Machine-learning estimates, not calculations

Fe2P-type Pd$_{2}$Si(10−11) with a CoAl(110) overlayer
functional: ML-r2SCAN+rVV10
remark: this method has passed no lab check, and failed one on pairs that react
interface separation energy: 3.1 J m⁻²